Within ML-r²SCAN with HSE06's shift, amorphous Hf75Ba18Ti7 oxide (remark: a learned potential made the glass; this method failed a lab check) is found to have a predicted optical band gap (Tauc) of 4.7 eV.